Learned estimates of DFT results for materials that may not exist (not calculations).

a (0001)-oriented AlHg₂CsSe₄ surface in P3₁21, No. 152 (from the bulk band edges) was studied in ML-DFT-HSE06, where its EA equals 2.53 eV. a (101̄7)-oriented ordered SrTe₀.₂₅S₀.₇₅ surface in R3̄m, No. 166 (from the bulk band edges) was studied in ML-DFT-HSE06, where its EA equals 2.12 eV.